| crystal | space group | theory | remark | result |
|---|---|---|---|---|
| (10-17)-oriented Zr$_{2}$NiAl$_{3}$ surface | #166 | ML-DFT-r2SCAN | - | WF 3.87 eV |
| In$_{0.1875}$Ga$_{0.8125}$As$_{0.25}$Sb$_{0.75}$–GaSb$_{0.875}$P$_{0.125}$ heterointerface, coherently strained to (001)-oriented InP | - | ML-HSE06 + SOC | this method failed a lab check | valence band step from GaP$_{0.125}$Sb$_{0.875}$ to In$_{0.1875}$Ga$_{0.8125}$As$_{0.25}$Sb$_{0.75}$ 0.01 eV |
| Al$_{0.8125}$In$_{0.1875}$N–In$_{0.1875}$Al$_{0.5625}$Ga$_{0.25}$N heterointerface, coherently strained to (0001)-oriented GaN | - | ML-HSE06 + SOC | this method failed a lab check | valence band step from In$_{0.1875}$Al$_{0.5625}$Ga$_{0.25}$N to In$_{0.1875}$Al$_{0.8125}$N -0.16 eV |
| In0.75Ga0.25As0.8125Sb0.1875/InAs on InP(001) | - | ML-HSE06 + SOC | this method failed a lab check | conduction band step from In$_{0.75}$Ga$_{0.25}$As$_{0.8125}$Sb$_{0.1875}$ to InAs -0.10 eV |